Machine-learning estimates, not calculations

* Li₂Se(110) [Fm3̄m] covered by YIr₂(110) [Fd3̄m]: ML-r²SCAN+rVV10 (remark: this method failed a lab check: work of separation) separation work 1.57 J m⁻²
* P63/mmc RhTe(10-10) on C2/m HgCdO2(100): ML-r²SCAN+rVV10 (remark: this method failed a lab check: work of separation) separation work 0.45 J m⁻²
* YTaO₄(001) [P2/c] covered by WN(0001) [P6̄m2]: ML-r²SCAN+rVV10 (remark: this method failed a lab check: work of separation) separation work 2.36 J m⁻²
* Im-3m W(100) on Pm-3n Cr3Si(100): ML-r²SCAN+rVV10 separation work 5.86 J m⁻²